| Compound | Space group | Case | Theory | Remark | Result |
|---|---|---|---|---|---|
| Ba2La6S4SrTe8 | C2/c | - | ML-DFT (r2SCAN) | without LO-TO splitting | highest zone-center phonon frequency 252 cm-1 |
| silver zirconium sulfide (Ag3Zr3S8) | R-3m | - | ML-r²SCAN+rVV10 | - | formation energy -1.2 eV/atom |
| thallium neptunium oxide (Tl4NpO5) | I4/m | (3 2 1) slab, from the bulk band edges | ML-DFT (r2SCAN) | - | ionization energy 4.8 eV |
| junction between NaNbxSb1−xO3 (x = 0.5) and BaxSr1−xGeO3 (x = 0.5) (substrate: KTaO3(001)) | - | - | an ML model of a dielectric-dependent hybrid + SOC | this method failed a lab check | electron barrier from the first layer into the second -2.2 eV |
| BO3Pb | R-3 | (10-17) slab | ML-DFT (r2SCAN) | - | surface energy 0.5 J/m2 |
| HfO4Rb2 | C2/c | - | ML-DFT (r2SCAN) | - | formation energy -2.3 eV/atom |
| junction between InAs and GaAs1−xSbx (x = 0.5) (substrate: InAs(110)) | - | - | ML-HSE06 + SOC | this method failed a lab check | electron barrier from the first layer into the second 0.3 eV |
| Fe3Ge7IrPt3Ti6V | I-42d | - | ML-DFT (r2SCAN) | - | static dielectric constant 33 |
| lead yttrium oxide (PbY2O4) | R-3m | (01-18) slab | ML-DFT (r2SCAN) | - | ionization energy 4.6 eV |
| silver mercury sulfide (Ag12HgS6) | R-3 | - | ML-r²SCAN+rVV10 | - | mean electron effective mass 0.3 m_e |
| Zr in the Pt matrix (T = 550 K) | - | - | ML-DFT (r2SCAN) | - | free energy of segregation to grain boundaries -0.2 eV |
| TbMg2Al11Ga12Au | Pmm2 | - | ML-DFT (r2SCAN) | - | plasma frequency 5.9 eV |
| cadmium bismuth oxide (Cd7Bi23O40) | C2/m | (1 0 0) slab | ML-RPBE | - | adsorption energy of C by RPBE 4.1 eV |
| CdGe2N4Zn | P21 | - | ML-HSE06+D3 | - | predicted band gap 2.6 eV |
| MgSiAs2 (100) covered by SrHBr (001) | - | - | ML-r²SCAN+rVV10 with HSE06 band edges | - | valence offset (film less substrate) -1.9 eV |
| RbGdCdSe3 | R-3m | - | ML-DFT (r2SCAN) | - | predicted band gap 2.4 eV |